# Output of a DFT surrogate

[ML-DFT-r2SCAN] GaIr2 in Fddd: imaginary part of the dielectric function at 633 nm = 31
[ML-r2SCAN+rVV10] tetragonal BiOF (001) deposited on cubic ZnSe (100): minimum interfacial distance = 2.1 Å
[ML-r2SCAN+rVV10] SiSnTe₃ in No. 162: Debye temperature from the first moment of the phonon density of states = 261 K
[ML-DFT-r2SCAN] Al₃GaIr₃Mg₄Pt₄ in No. 166: T_Debye = 349 K